Calculated results with some random noise added

{"formula": "wurtzite GaN", "case": "single F atom replacing N and the Mg-on-Ga substitution side by side", "xc": "approximate HSE06", "binding energy (positive if they attract) (Fermi level at mid-gap) [eV]": 1.53}
{"formula": "HfZrO4", "sg": "Pc", "case": "Hf vacancy beside F on the O site, an ordered alloy", "xc": "approximate HSE06", "remark": "the host may rearrange around F_O–v_Hf(0); F_O–v_Hf can rearrange into a lower defect; v_Hf(0) can rearrange into a lower defect; the host may rearrange around v_Hf(0); v_Hf can rearrange into a lower defect", "binding energy with pair and constituents neutral [eV]": 4.85}
{"formula": "3C-SiC", "sg": "F-43m", "case": "B at a Si site paired with a H atom at an interstitial site", "xc": "approximate HSE06", "binding energy with pair and constituents neutral [eV]": 4.38}
{"formula": "HfO2", "sg": "Pca21", "case": "N in place of one O atom beside an Al_Hf substitution", "xc": "approximate HSE06", "binding energy (positive if they attract) (Al_Hf(-1) + N_O(-1) → Al_Hf–N_O(-2)) [eV]": -0.25}
{"formula": "diamond-cubic Ge", "sg": "Fd-3m", "case": "Ge vacancy", "xc": "approximate HSE06", "ε(-2/-3) measured down from the conduction band edge [eV]": 0.16}
{"formula": "zinc-blende GaSb", "case": "S interstitial with charge 0", "xc": "approximate r2SCAN", "remark": "The final single points moved r2SCAN's barrier by -0.23 eV, so it depends on the k-points, or on which electronic state a run finds", "long-range migration barrier (in all three dimensions) [eV]": 1.11}
{"formula": "diamond cubic Si", "case": "S_Si-Sn_Si complex", "xc": "approximate HSE06", "defect-pair binding energy for S_Si(+2) + Sn_Si(0) → S_Si–Sn_Si(+2) [eV]": 0.26}
{"formula": "hexagonal La2O3", "case": "Si_La substitutional defect and the O monovacancy on neighbouring sites", "xc": "approximate HSE06", "remark": "a level of v_O(-1) may be missing", "stabilization energy of the pair in Si_La(-1) + v_O(-1) → Si_La–v_O(-2) [eV]": 0.61}
{"formula": "β-Si3N4", "case": "C on Si's site next to interstitial H", "xc": "approximate HSE06", "(-1/-3) level measured from the valence band maximum [eV]": 4.38}
{"formula": "monoclinic Ga2O3", "case": "Al on Ga's site next to Li on Ga's site", "xc": "approximate HSE06", "distance of the -1/-2 level below the conduction band [eV]": 2.02}
{"formula": "cubic BN", "case": "interstitially diffusing S in charge state +2, unpaired electrons: 2", "xc": "approximate HSE06", "remark": "If the spin changes on the way, to 0 unpaired electrons, the barrier in r2SCAN could be as low as 4.10 eV; If the spin changes on the way, to 0 unpaired electrons, the barrier in HSE06 could be as low as 4.08 eV", "migration enthalpy (in all three dimensions) [eV]": 4.74}
{"formula": "wurtzite AlN", "case": "Zn on Al's site next to Zn on Al's site", "xc": "approximate HSE06", "thermodynamic charge transition level (-1/-2) from the valence band [eV]": 1.49}
{"formula": "α-Al2O3", "sg": "R-3c", "case": "F on O's site next to Ge on Al's site", "xc": "approximate HSE06", "remark": "some electrons of F_O–Ge_Al(-4) may be the host's own; some electrons of Ge_Al(-3) may be the host's own", "binding energy for E_F pinned at the conduction band's bottom [eV]": 2.46}
{"formula": "C", "sg": "Fd-3m", "case": "Al-on-C substitution and a single S atom replacing C on neighbouring sites", "xc": "approximate HSE06", "binding energy with the Fermi level at the conduction band's bottom [eV]": -0.11}
{"formula": "α-quartz SiO2", "sg": "P3221", "case": "1NN complex of the Li_i defect with Mg occupying one Si site", "xc": "approximate HSE06", "binding energy at E_F = mid-gap [eV]": 2.83}
{"formula": "hafnon, HfSiO4", "case": "complex of the Hf monovacancy and the Ti_Hf substitutional defect at nearest-neighbour separation", "xc": "approximate HSE06", "remark": "Ti_Hf–v_Hf(-4) may not be converged", "-2/-4 level, VBM-referenced [eV]": 2.54}